ML estimates (not calculations).

When La3Pd3NiGa2 (P-62m) is calculated with ML-r2SCAN meta-GGA, the imaginary part of the dielectric constant due to interband transitions at 0.75 eV is 52.

When La3AlZn3Co9 (Cmcm) is calculated with ML-r2SCAN meta-GGA, the 550 nm reflectance is 56.9 %.

We ran ML-r2SCAN meta-GGA on Ca7Cu8Sb4P4Pb (P-4m2, #115) and found that its CIELAB lightness L* is 69.4.

When GaTa6C3S6 (P-42m) is calculated with ML-r2SCAN meta-GGA, the imaginary part of the dielectric constant due to interband transitions at 1 eV is 12.5.

When Mg2Ti5In2Ga2Sn5 (P3m1, #156) is calculated with ML-r2SCAN meta-GGA, the cohesive energy with SOC is 3.57 eV/atom.

When Sr2Eu(PO4)2 (R-3m, #166) is calculated with ML-r²SCAN shifted to the HSE06 gap, the V-number is 49.5.

When I-42m Cu2ZnGeSe4(001) on Pn-3m Cu2O(110) is calculated with ML-r²SCAN+rVV10 with HSE06 band edges, the electron barrier from the substrate into the film is -1.05 eV.

When Nb2Pd2GeSi (Pmc21, #26) is calculated with ML-r2SCAN meta-GGA, the universal anisotropy index A^U is 0.38.

When Ti3SnN4 (Pm-3m, #221) is calculated with ML-r2SCAN meta-GGA, the avg. Im ε_inter for λ from 800 to 2500 nm is 20.9.

We ran ML-r²SCAN+rVV10 on P-4m2 CdZnTe2(100) [zincblende (110)] on I4/mmm MoSi2(101) and found that its shortest nearest-neighbor distance across the interface is 2.45 angstrom.

When Pd17YAl11 (Cm, #8) is calculated with ML-r2SCAN meta-GGA, the min. plasma freq. is 3.29 eV.

We ran ML-r²SCAN+rVV10 on Ba4SnAs4 (P42/nmc, #137) and found that its Pugh's ratio B/G is 2.07.

We ran ML-r2SCAN meta-GGA on C2MnV3 (P42/mbc) and found that its spin polarization ratio at the Fermi energy (absolute value) is 0.6 %.

When TiV2Nb (Ama2, #40) is calculated with ML-r2SCAN meta-GGA, the energy gain of the FM state over the most stable alternative spin configuration is -37 meV per magnetic atom.

We ran ML-r2SCAN meta-GGA on Mg5Ta9Zn2In4 (P21, #4) and found that its DOS at EF with SOC is 0.570 per eV per atom.

When SrCuGe2O6 (C2/c, #15) is calculated with ML-r²SCAN+U, the lattice vibrational free energy at 100 K is 66.3 meV per atom.

We ran ML-r²SCAN+rVV10 shifted to the HSE06 gap on NaLaZnN2 (R3) and found that its zero-frequency electronic birefringence Δn(0) is 0.185.

We ran ML-r2SCAN meta-GGA on LaNi4Sn6 (I-42m, #121) and found that its reflectivity at the dip wavelength is 50.6 %.

When Ir7Si4 (R-3m, #166) is calculated with ML-r2SCAN meta-GGA, the spin polarization ratio at the Fermi energy (absolute value) is 3.6 %.

When Sr3Au2Sc2O5S2 (P-1, #2) is calculated with ML-r2SCAN meta-GGA, the cell volume per atom is 17.2 Å³ per atom.

When bismuth(III) telluride (R-3c, #167) is calculated with ML-r²SCAN+rVV10 shifted to the HSE06 gap, the ordinary refractive index at 589 nm is 5.37.

When P4/mbm Hf3Ge2(100) on P63mc CdS(10-10) is calculated with ML-r²SCAN+rVV10, the interface dipole Δ is -1.17 eV.

We ran ML-r²SCAN+rVV10 on CsNa2NpCl6 (R3, #146) and found that its m*_DOS,h is 25.7 m₀.

We ran ML-r2SCAN meta-GGA on ScRhTe (F-43m, #216) and found that its polaron mass for holes is 0.296 m₀.